# Machine-learning estimates for possibly hypothetical materials (not calculations)

[ML-r2SCAN+rVV10 and r2SCAN] Ge1 Li1 S1 Se1 [P-1, no. 2]: m_pol (holes) = 1.32 m_0
[ML-r2SCAN+rVV10 and r2SCAN] Be1 Te4 Zn3 [I-42m, no. 121]: m_pol (holes) = 0.47 m_0
[ML-r2SCAN+rVV10 and r2SCAN] Ag3 O4 Sb1 [Pmn2_1, no. 31]: m_pol (holes) = 4.2 m_0
[ML-r2SCAN+rVV10 and r2SCAN] SnN2H2 [C2/m]: m_pol (holes) = 2.93 m_0
[ML-r2SCAN+rVV10 and r2SCAN] Ca2 Cs1 K1 Sb2 [P4mm, no. 99]: m_pol (holes) = 4.4 m_0
[ML-r2SCAN meta-GGA] Ge3 La1 N5 [P2_12_12_1, no. 19]: m_pol (holes) = 5.5 m_0
[ML-r2SCAN meta-GGA] K2LiCoH6 [Pnnm]: m_pol (holes) = 18.0 m_0
[ML-r2SCAN meta-GGA] Mg3 S8 Sc1 Zn3 [R3m, no. 160]: m_pol (holes) = 1.89 m_0